Formula, Method, Remark, Valence band offset of Zn0.4375Cd0.5625Se with respect to Hg0.4375Cd0.25Mg0.3125S0.875Se0.125 [eV]
Zn0.4375Cd0.5625Se/Hg0.4375Cd0.25Mg0.3125S0.875Se0.125 on In0.625Al0.375As(001), ML-HSE06+SOC, this method failed a lab check, 0.3